Properties predicted by machine learning (not calculations):

ML-r2SCAN meta-GGA run on Mg(NH2)2 in No. 14 finished: S-wave velocity V_S = 2.65 km/s
ML-r2SCAN meta-GGA run on Al31ReO48 in No. 12 finished: elastic stiffness C44 = 129.4 GPa
ML-r2SCAN meta-GGA run on Sr2SbAgO6 in No. 12 finished: elastic stiffness C33 = 195 GPa
ML-r²SCAN with HSE06 band edges run on Hg2CdZnS4 in I-42m, Li on Hg's site, in the growth that favours it most (remark: further charges may be stable) finished: defect formation energy at the valence band maximum (q = +1) = 0.84 eV